ML-HSE06+SOC predicts that In0.25Ga0.75As0.1875P0.8125/Hg0.0625Zn0.9375S0.6875Te0.3125 on In0.4375Al0.5625P(001) (remark: this method failed a lab check) has a hole barrier from the first layer into the second of 0.16 eV.
ML-HSE06+SOC gives Si0.625Ge0.375/Al0.5Ga0.5As0.625Sb0.375 on Ge(110) (remark: this method failed a lab check) a hole barrier from the first layer into the second of -0.15 eV.
ML-HSE06+SOC gives an AlₓGa₁₋ₓAs (x = 0.125)/Al₀.₇₅Ga₀.₂₅As₀.₅P₀.₅ heterostructure (substrate: GaAs(001)) (remark: this method failed a lab check) a hole barrier from the first layer into the second of 0.53 eV.
ML-HSE06+SOC predicts that an In₀.₂₅Ga₀.₇₅P₀.₃₇₅Sb₀.₆₂₅/InₓAl₁₋ₓAs (x = 0.6875) heterostructure (substrate: GaSb(001)) (remark: this method failed a lab check) has a hole barrier from the first layer into the second of 0.48 eV.
ML-HSE06+SOC gives a GaSb/In₀.₈₇₅Al₀.₁₂₅As₀.₅₆₂₅Sb₀.₄₃₇₅ heterostructure (substrate: In₀.₆₂₅Al₀.₃₇₅P(110)) (remark: this method failed a lab check) a hole barrier from the first layer into the second of 0.28 eV.
ML-HSE06+SOC predicts that a Si₁₋ₓGeₓ (x = 0.875)/AlAs heterostructure (substrate: Ge(001)) (remark: this method failed a lab check) has a hole barrier from the first layer into the second of 1.14 eV.
ML-HSE06+SOC gives an InAs₁₋ₓPₓ (x = 0.6875)/HgₓCd₁₋ₓS (x = 0.5) heterostructure (substrate: InP(001)) (remark: this method failed a lab check) a hole barrier from the first layer into the second of 0.64 eV.
ML-HSE06+SOC gives a GaP₁₋ₓSbₓ (x = 0.8125)/AlₓGa₁₋ₓAs (x = 0.25) heterostructure (substrate: GaSb(110)) (remark: this method failed a lab check) a hole barrier from the first layer into the second of 0.37 eV.
ML-HSE06+SOC gives a Si₁₋ₓGeₓ (x = 0.28125)/In₀.₀₆₂₅Al₀.₄₃₇₅Ga₀.₅As heterostructure (substrate: Ge(110)) (remark: this method failed a lab check) a hole barrier from the first layer into the second of 0.33 eV.
ML-HSE06+SOC gives Al0.6875Ga0.3125As0.875P0.125/Si0.78125Ge0.21875 on GaAs(110) (remark: this method failed a lab check) a hole barrier from the first layer into the second of -0.50 eV.
ML-HSE06+SOC gives an InₓAl₁₋ₓP (x = 0.9375)/In₀.₉₃₇₅Al₀.₀₆₂₅As₀.₅P₀.₅ heterostructure (substrate: InAs₀.₆₂₅P₀.₃₇₅(001)) (remark: this method failed a lab check) a hole barrier from the first layer into the second of -0.13 eV.
ML-HSE06+SOC predicts that an In₀.₁₈₇₅Ga₀.₈₁₂₅As₀.₅₆₂₅P₀.₄₃₇₅/InₓGa₁₋ₓAs (x = 0.125) heterostructure (substrate: GaAs(001)) (remark: this method failed a lab check) has a hole barrier from the first layer into the second of -0.23 eV.
ML-HSE06+SOC predicts that an In₀.₄₃₇₅Ga₀.₅₆₂₅As₀.₁₈₇₅Sb₀.₈₁₂₅/AlSb heterostructure (substrate: GaSb(001)) (remark: this method failed a lab check) has a hole barrier from the first layer into the second of 0.44 eV.
ML-HSE06+SOC predicts that a GaAs₁₋ₓPₓ (x = 0.75)/Hg₀.₁₈₇₅Mg₀.₈₁₂₅S₀.₇₅Se₀.₂₅ heterostructure (substrate: GaAs(001)) (remark: this method failed a lab check) has a hole barrier from the first layer into the second of 1.45 eV.
ML-HSE06+SOC predicts that an In₀.₅Ga₀.₅As₀.₉₃₇₅Sb₀.₀₆₂₅/In₀.₇₅Ga₀.₂₅As₀.₇₅Sb₀.₂₅ heterostructure (substrate: AlP(001)) (remark: this method failed a lab check) has a hole barrier from the first layer into the second of -0.34 eV.
ML-HSE06+SOC predicts that a CdTe/Zn₀.₆₈₇₅Cd₀.₁₈₇₅Mg₀.₁₂₅Se heterostructure (substrate: InP(001)) (remark: this method failed a lab check) has a hole barrier from the first layer into the second of 1.22 eV.